Calculated results with some random noise added

Crystal  Symmetry  Case  Theory  Remark  Result
monoclinic HfO2  -  one C atom in place of a host O atom in the first coordination shell of the F interstitial  approximate HSE06  C_O–F_i(+5) can rearrange into a lower defect; C_O–F_i(+5) may not be converged; C_O–F_i(+4) can rearrange into a lower defect; C_O–F_i can rearrange into a lower defect  transition level below conduction band (+5/+4) 4.29 eV
monoclinic ZrO2  -  Ca_Zr substitutional defect as a nearest neighbour of one Ga atom in place of a host Zr atom  approximate HSE06  the host may rearrange around Ca_Zr–Ga_Zr(-1); the host may rearrange around Ca_Zr(0)  binding energy (attraction positive) for Ca_Zr(0) + Ga_Zr(-1) → Ca_Zr–Ga_Zr(-1) 1.08 eV
ZrSiO4  I41/amd  O vacancy next to P occupying one Si site  approximate HSE06  -  binding energy (attraction positive) for P_Si(+1) + v_O(0) → P_Si–v_O(+1) 0.95 eV
4H-SiC  P63mc  Si on C's site next to interstitial F  approximate HSE06  -  transition level above valence band (+3/+1) 0.75 eV